Estimated by a model fitted to DFT

* monoclinic HfO2, La-Be pair (La_Hf–Be_i): ML-DFT-HSE06 binding energy of the complex (Fermi level at the host's own trapped hole's level, positive = bound) -0.06 eV
* zinc-blende AlAs in F-43m, Te on As's site next to Zr on Al's site: estimated DFT-HSE06 binding energy of the complex (EF = Ev + Eg/2, positive = bound) -0.31 eV
* AlN, Ge-Si pair (Ge_Al–Si_N): ML-DFT-HSE06 binding energy of the complex ((Ge_Al-Si_N)^{0} formed from Ge_Al^{1+} + Si_N^{1-}, positive = bound) 1.63 eV
* alpha-quartz SiO2 in P3_221, trigonal, Li-Na pair (Li_i–Na_i): ML-predicted DFT-HSE06 binding energy of the complex ((Li_i-Na_i)^{0} formed from Li_i^{1-} + Na_i^{1+}, positive = bound) 2.18 eV
* Si, N substitutional adjacent to a vanadium interstitial defect: surrogate DFT-HSE06 binding energy of the complex (n-type limit, EF = Ec, positive = bound) 2.1 eV
* baddeleyite (ZrO2), As-Mg pair (As_Zr–Mg_Zr): ML-estimated DFT-HSE06 binding energy of the complex (EF = Ev + Eg/2, positive = bound) 0.72 eV
* zinc-blende SiGe in F-43m, P on Ge's site next to interstitial Fe, an ordered alloy: ML-DFT-HSE06 binding energy of the complex ((P_Ge-Fe_i)^{2+} formed from P_Ge^{1+} + Fe_i^{1+}, positive = bound) -0.3 eV
* tungstenite (WS2) in P6_3/mmc, hexagonal, As-Ti pair (As_W–Ti_W): surrogate DFT-HSE06 binding energy of the complex ((As_W-Ti_W)^{2-} formed from As_W^{1-} + Ti_W^{1-}, positive = bound) -0.33 eV
* cubic Y2O3 in Ia-3, La on Y's site next to Te on O's site: surrogate DFT-HSE06 binding energy of the complex ((La_Y-Te_O)^{0} formed from La_Y^{0} + Te_O^{0}, positive = bound) 0.24 eV
* ordered Hf0.5Zr0.5O2 in Pc, monoclinic, Sc-Li pair (Sc_Hf–Li_i), an ordered alloy: surrogate DFT-HSE06 binding energy of the complex ((Sc_Hf-Li_i)^{2-} formed from Sc_Hf^{1-} + Li_i^{1-}, positive = bound) 0.07 eV
* CuAu-type In0.5Ga0.5As, C-Si pair (C_Ga–Si_Ga), an ordered alloy: ML-estimated DFT-HSE06 binding energy of the complex (EF = Ev + Eg/2, positive = bound) -0.24 eV
* corundum (Al2O3), P-K pair (P_O–K_i): ML-estimated DFT-HSE06 binding energy of the complex (neutral pair from neutral constituents, positive = bound) 5.16 eV
* 2H-MoS2 in P63/mmc, Na on Mo's site next to interstitial N: ML-predicted DFT-HSE06 binding energy of the complex ((Na_Mo-N_i)^{0} formed from Na_Mo^{1-} + N_i^{1+}, positive = bound) 1.6 eV
* 4H-SiC, F-Ni pair (F_C–Ni_i): surrogate DFT-HSE06 binding energy of the complex ((F_C-Ni_i)^{1+} formed from F_C^{1+} + Ni_i^{0}, positive = bound) 1.21 eV
* β-Ga2O3 in C2/m, Cl on O's site next to Re on Ga's site: ML-estimated DFT-HSE06 binding energy of the complex ((Cl_O-Re_Ga)^{3+} formed from Cl_O^{1+} + Re_Ga^{2+}, positive = bound) -1.11 eV
* MgO in Fm-3m, Re on Mg's site next to interstitial H: estimated DFT-HSE06 binding energy of the complex ((Re_Mg-H_i)^{4+} formed from Re_Mg^{3+} + H_i^{1+}, positive = bound) -1.32 eV